* orthorhombic CrB(010) on trigonal SiO2(10-10): ML-r2SCAN+rVV10 (remark: this method failed a lab check) work of separation 3.11 J/m²
* a-Ga57Te28S15: ML-r2SCAN+D3 (remark: a learned potential made the glass) formation energy -0.37 eV/atom
* interface of LaxBi1−xInO3 (x = 0.5) with PbZrO3, strained to BiInO3 (001): an ML model of a dielectric-dependent hybrid with spin–orbit coupling (remark: this method failed a lab check) hole barrier from the first layer into the second -0.20 eV
* Ti host with Mo solute at T = 750 K: ML-r²SCAN free energy of segregation to grain boundaries -0.41 eV
* tetragonal thorium oxytelluride (ThOTe) (P4/nmm), (001)-oriented surface, from the bulk band edges: ML-r²SCAN ionization potential 5.67 eV
* monoclinic Ge(SeO3)2 (P2_1/c), N atom occupying an O lattice site (N(O)): ML-r2SCAN with HSE06 band edges (remark: further charges may be stable) transition level above valence band (0/-1) 2.56 eV
* RbPuTe4 (P4/nbm), interstitial H: ML-HSE (remark: further charges may be stable) transition level above valence band (+1/0) 0.30 eV
* Hg0.125Cd0.875S0.875Se0.125/In0.4375Al0.0625Ga0.5As on InP(001): ML-HSE06 with spin–orbit coupling (remark: this method failed a lab check) hole barrier from the first layer into the second -1.13 eV